# ML estimates for materials that may not exist (not first-principles results)

YOBr (P4/nmm) by ML-r2SCAN+rVV10 and HSE06 → ionic permittivity 7.8
Sr8Cu4(AsO4)7(PO4) (Pm) by ML-r2SCAN+U → saturation magnetisation μ_0M_s 0.005 T
RbPrTe2 (R-3m, rhombohedral) by ML-r2SCAN+rVV10 → zero-point energy 16.3 meV atom⁻¹
YSc5In3 (P-62m) by ML-r2SCAN → theoretical density 5.04 g/cm^3
Ni7Ge8 (P2/m, monoclinic) by ML-r2SCAN → reflectance at a wavelength of 633 nm 56.3 %
La2Nb11Fe2NiO18 (P21/c, monoclinic) by ML-r2SCAN+U → vib. free energy (100 K) 58.2 meV atom⁻¹
Ge(PuO3)2 (P21/c, monoclinic), at 300 K by ML-r2SCAN → percentage of lattice thermal conductivity from wave-like tunnelling 8.6
NiSc4 (I4/mmm, tetragonal) by ML-r2SCAN → theoretical density 3.72 g/cm^3
WO2(TeO3) (Cc, monoclinic) by ML-r2SCAN → max. longitudinal piezo voltage constant g 177 mV m/N
Ni2Ir (Amm2, orthorhombic) by ML-r2SCAN → imaginary dielectric function ε2 (interband only) at 2 eV 29.6
CaIn2Al (Pnma, orthorhombic) by ML-r2SCAN → N(EF) 0.307 per eV per atom
yttrium aluminum borate (YAl3(BO3)4) (C2/c, monoclinic) by ML-r2SCAN → transverse wave speed cT 4.98 km s⁻¹